These calculated values have been blurred a little, so none is exact.

The table lists the approximate r2SCAN+rVV10 with HSE06 band edges Schottky barrier to the valence band for a TiC(100) [Fm-3m] contact to CuBSe2(110) [I-42d] (remark: this method failed a lab check: a barrier's change between two metals on one substrate) as about 0.57 eV.
As for a Zr5Ge3(10-10) [P63/mcm] contact to Sb2Se3(100) [Pnma] (remark: this method failed a lab check: a barrier's change between two metals on one substrate), the Schottky barrier to the valence band with approximate r2SCAN+rVV10 with HSE06 band edges comes out at about 1.06 eV.
This section concerns a VGe2 contact on 4H-SiC(0001) (remark: this method failed its lab check), whose Schottky barrier to the valence band in approximate r2SCAN with HSE06 band edges is 2.04 eV.
Result for a ScCu contact on SiGe(100) (remark: this method failed its lab check), approximate r2SCAN with HSE06 band edges level, Schottky barrier to the valence band: 0.73 eV.
The approximate r2SCAN with hybrid band edges prediction for the VBO (GaN − Nb0.6Zr0.4O2.3) of an a-Nb0.6Zr0.4O2.3/GaN stack (remark: a learned potential made the glass) is about 1.4 eV.
The predicted Schottky barrier to the valence band for a TaSi2(10-10) [P6422] contact to Cu2ZnGeS4(110) [I-42m] (remark: this method failed a lab check: a barrier's change between two metals on one substrate), using approximate r2SCAN+rVV10 with HSE06 band edges, is about 1.35 eV.
For a Cr3Si contact on F-terminated diamond(110) (remark: this method failed its lab check), the Schottky barrier to the valence band expected from approximate r2SCAN with HSE06 band edges is about 4.86 eV.
Note that the approximate r2SCAN with HSE06 band edges Schottky barrier to the valence band for crystalline Pt on amorphous HfSiO4 with 4.5 O/nm² between them (remark: a learned potential made the glass; doubtful) is 2.3 eV.
Estimated Schottky barrier to the valence band for a Ta2Te3(20-1) [C2/m] contact to Sb2Te2Se(0001) [R-3m] (remark: this method failed a lab check: a barrier's change between two metals on one substrate) (approximate r2SCAN+rVV10 with HSE06 band edges): -0.2 eV.
Q: What is the approximate r2SCAN+rVV10 with HSE06 band edges Schottky barrier to the valence band for an Ir(110) [Fm-3m] contact to Cu2S(102) [P43212] (remark: this method failed a lab check: a barrier's change between two metals on one substrate)? A: about 0.52 eV.
With exchange and correlation described by approximate r2SCAN+rVV10 with HSE06 band edges, the Schottky barrier to the valence band for a PrMg2(110) [Fd-3m] contact to AgGaS2(101) [I-42d] (remark: this method failed a lab check: a barrier's change between two metals on one substrate; 4f levels left out) is about 2.31 eV.
Our approximate r2SCAN with HSE06 band edges estimate of the Schottky barrier to the valence band for a CoGa3 contact on α-Ga2O3(0001) (remark: this method failed its lab check) is 3.6 eV.
Evaluating the Schottky barrier to the valence band for an AuSn(10-11) [P63/mmc] contact to PtS2(0001) [P-3m1] (remark: this method failed a lab check: a barrier's change between two metals on one substrate) with approximate r2SCAN+rVV10 with HSE06 band edges gives 1.15 eV.
The Schottky barrier to the valence band that approximate r2SCAN with HSE06 band edges assigns to the largely disordered Zr3Ir/a-Al2O3 interface, with 4.5 O/nm² at the interface (remark: a learned potential made the glass; doubtful) is 4.97 eV.
The value we adopt for the approximate r2SCAN with HSE06 band edges Schottky barrier to the valence band of an YNi3 contact on ZnO(0001) (remark: this method failed its lab check) is 3.28 eV.
Property: Schottky barrier to the valence band; system: Gd3Si5 on Si(001), with segregated Te (remark: this method failed its lab check; 4f levels left out); approximate r2SCAN with HSE06 band edges value: about 0.4 eV.
